Estimated by a model fitted to DFT

Q: What does estimated r²SCAN+rVV10 give for Fm-3m Pb(100) on Fm-3m HfN(100)?
A: The work of separation is 1.3 J/m².

Task: estimate the estimated r²SCAN+rVV10 result for a film of dinickel germanide (001) on magnesium niobate (110) (remark: this method failed a lab check: work of separation).
Answer: work of separation 1.4 J/m²